Estimated by a model fitted to DFT

We ran ML-r2SCAN meta-GGA on Ag migration by the interstitial mechanism in La2O3 [P-3m1] (hexagonal, charge +2) and found that its migration barrier is 1.11 eV.
When V(Si)-mediated Lu(Si) diffusion in 4H-silicon carbide [P6_3mc] (q = +3) is calculated with ML-predicted r2SCAN meta-GGA, the migration barrier is 4.7 eV.
When Te migration by the interstitial mechanism in LiTaO3 [R3c] (rhombohedral, charge -2) is calculated with estimated r2SCAN meta-GGA, the migration barrier is 1.34 eV.
When fluorine hopping between interstitial positions in α-quartz silicon dioxide [P3_221] (q = +1) is calculated with estimated r2SCAN meta-GGA, the migration barrier is 1.17 eV.
We ran estimated r2SCAN meta-GGA on B migration by the vacancy mechanism in GaP [F-43m] (zinc-blende, on Ga's site, paired with a vacancy of Ga, charge -3) and found that its migration barrier is 2.35 eV.
When Co migration by the interstitial mechanism in ZrO2 [P21/c] (monoclinic, charge 0) is calculated with ML-r2SCAN meta-GGA, the migration barrier is 2.05 eV.
When V(Si)-mediated Mo(Si) diffusion in C54 titanium disilicide [Fddd] is calculated with ML-r2SCAN meta-GGA, the migration barrier is 1.92 eV.